formula, symmetry, method, bare plasma frequency ωpl [eV]
Co2Ni2Pt5, #123, ML-r2SCAN, 6.26
YBeInGe2Rh6, Pm-3m, ML-r2SCAN, 3.43
LaFeIn5, #123, ML-r2SCAN, 2.94
SrCaIn6Pt4, #63, ML-r2SCAN, 4.02
Ba5Ca2SnP4, P4/nmm, ML-r²SCAN+rVV10, 1.38
Ca6MgGaSbS, #63, ML-r2SCAN, 1.86
Mg8Ga2Ge, #12, ML-r2SCAN, 5.11
Zr3MnO, #63, ML-r2SCAN, 2.26